Predictions of a model fitted to DFT for materials that may not exist (not calculations).

Calculations on Cu(001) on ZrO2(111) (baddeleyite structure) with ML-r2SCAN+rVV10 (remark: this method failed a lab check) yield a work of interfacial separation per unit area of 1.07 J m⁻². Calculations on Ag(001) bonded to NbC(110) with ML-r2SCAN+rVV10 (remark: this method failed a lab check) yield a work of interfacial separation per unit area of 2.40 J m⁻². Calculations on Ir(001) bonded to Mo2N(101) with ML-r2SCAN+rVV10 (remark: this method failed a lab check) yield a work of interfacial separation per unit area of 4.70 J m⁻². Calculations on La(001) bonded to MgTiO3(10−14) with ML-r2SCAN+rVV10 (remark: this method failed a lab check) yield a work of interfacial separation per unit area of 1.66 J m⁻². Calculations on Ag(001) bonded to SrF2(110) with ML-r2SCAN+rVV10 (remark: this method failed a lab check) yield a work of interfacial separation per unit area of 0.44 J m⁻². Calculations on Ta(110) bonded to VN(001) with ML-r2SCAN+rVV10 (remark: this method failed a lab check) yield a work of interfacial separation per unit area of 3.19 J m⁻². Calculations on Al3Sc(111) on Nb-ended NbB2(0001) (aluminium diboride structure) with ML-r2SCAN+rVV10 (remark: this method failed a lab check) yield a work of interfacial separation per unit area of 4.02 J m⁻². Calculations on Fe(110) bonded to TaN-terminated ε-TaN-type TaN(11−21) with ML-r2SCAN+rVV10 (remark: this method failed a lab check) yield a work of interfacial separation per unit area of 3.57 J m⁻². Calculations on Pt(111) on B-ended HfB2(0001) (aluminium diboride structure) with ML-r2SCAN+rVV10 (remark: this method failed a lab check) yield a work of interfacial separation per unit area of 4.57 J m⁻². With ML-r2SCAN+rVV10, we obtain for La(111) bonded to LiTaO3(11−20) (remark: this method failed a lab check) a work of interfacial separation per unit area of 1.95 J m⁻². With ML-r2SCAN+rVV10, we obtain for Cr(110) bonded to rutile-type GeO2(100) (remark: this method failed a lab check) a work of interfacial separation per unit area of 2.85 J m⁻². With ML-r2SCAN+rVV10, we obtain for Co(0001) bonded to rutile-type SiO2(110) (remark: this method failed a lab check) a work of interfacial separation per unit area of 1.17 J m⁻². Calculations on Rh(001) bonded to TaB(111) with ML-r2SCAN+rVV10 (remark: this method failed a lab check) yield a work of interfacial separation per unit area of 5.53 J m⁻². Calculations on CuZn(110) on GaN(11−20) (wurtzite structure) with ML-r2SCAN+rVV10 (remark: this method failed a lab check) yield a work of interfacial separation per unit area of 1.62 J m⁻². Calculations on Ag(001) bonded to PbWO4(101) with ML-r2SCAN+rVV10 (remark: this method failed a lab check) yield a work of interfacial separation per unit area of 0.53 J m⁻². With ML-r2SCAN+rVV10, we obtain for Rh(001) bonded to V2C(110) (remark: this method failed a lab check) a work of interfacial separation per unit area of 5.30 J m⁻². With ML-r2SCAN+rVV10, we obtain for Bi(0001) bonded to MoN(10−10) (remark: this method failed a lab check) a work of interfacial separation per unit area of 0.63 J m⁻². Calculations on Ag(001) bonded to TaSi2(0001) with ML-r2SCAN+rVV10 (remark: this method failed a lab check) yield a work of interfacial separation per unit area of 2.32 J m⁻². With ML-r2SCAN+rVV10, we obtain for Pb(111) bonded to LaInO3(001) (remark: this method failed a lab check) a work of interfacial separation per unit area of 0.69 J m⁻². Calculations on Pb(001) bonded to Nb-terminated Nb2AlC(0001) with ML-r2SCAN+rVV10 (remark: this method failed a lab check) yield a work of interfacial separation per unit area of 2.63 J m⁻². Calculations on Pt(001) bonded to PbWO4(001) with ML-r2SCAN+rVV10 (remark: this method failed a lab check) yield a work of interfacial separation per unit area of 0.87 J m⁻². With ML-r2SCAN+rVV10, we obtain for Sc(0001) on Mg-ended KMgF3(001) (cubic perovskite structure) (remark: this method failed a lab check) a work of interfacial separation per unit area of 0.83 J m⁻². With ML-r2SCAN+rVV10, we obtain for NiAl(110) bonded to ZrSiO4(100) (remark: this method failed a lab check) a work of interfacial separation per unit area of 0.86 J m⁻². Calculations on Pt3Sn(111) bonded to Nb2C(01−12) with ML-r2SCAN+rVV10 (remark: this method failed a lab check) yield a work of interfacial separation per unit area of 3.88 J m⁻². With ML-r2SCAN+rVV10, we obtain for Sb(0001) on IrSi(010) (MnP structure) (remark: this method failed a lab check) a work of interfacial separation per unit area of 1.35 J m⁻². With ML-r2SCAN+rVV10, we obtain for Mg(0001) bonded to 4H-type SiC(10−10) (remark: this method failed a lab check) a work of interfacial separation per unit area of 2.46 J m⁻². With ML-r2SCAN+rVV10, we obtain for CuAu(101) bonded to HfSi2(111) (remark: this method failed a lab check) a work of interfacial separation per unit area of 2.41 J m⁻². Calculations on Ta(110) bonded to B2O3(01−11) with ML-r2SCAN+rVV10 (remark: this method failed a lab check) yield a work of interfacial separation per unit area of 0.87 J m⁻². Calculations on Ba(110) bonded to N-terminated MoN(11−20) with ML-r2SCAN+rVV10 (remark: this method failed a lab check) yield a work of interfacial separation per unit area of 1.81 J m⁻². With ML-r2SCAN+rVV10, we obtain for Ir(111) bonded to C-terminated Ti3AlC(111) (remark: this method failed a lab check) a work of interfacial separation per unit area of 5.46 J m⁻². With ML-r2SCAN+rVV10, we obtain for La(111) bonded to Pd-terminated PdCoO2(0001) (remark: this method failed a lab check) a work of interfacial separation per unit area of 4.95 J m⁻². Calculations on Ag(001) bonded to YB-terminated YB2(11−21) with ML-r2SCAN+rVV10 (remark: this method failed a lab check) yield a work of interfacial separation per unit area of 2.17 J m⁻².